ML-r2SCAN+rVV10 with HSE06 band edges gives CaF2(110) [Fm-3m] deposited on CuScO2(11-20) [P63/mmc] an electron barrier from CuScO2 into CaF2 of 1.1 eV.

ML-r2SCAN+rVV10 with HSE06 band edges gives R-3m RbNdSe2(0001) on R3m Sb2TeSe2(0001) (remark: 4f levels left out) an electron barrier from Sb2TeSe2 into RbNdSe2 of 2.8 eV.

ML-r2SCAN+rVV10 with HSE06 band edges predicts that TlBr(110) [Pm-3m] deposited on Ca2Nb2O7(110) [Fd-3m] has an electron barrier from Ca2Nb2O7 into TlBr of -0.6 eV.

ML-r2SCAN+rVV10 with HSE06 band edges gives Pm-3m BaZrO3(100) on Fm-3m NaCl(100) an electron barrier from NaCl into BaZrO3 of -1.5 eV.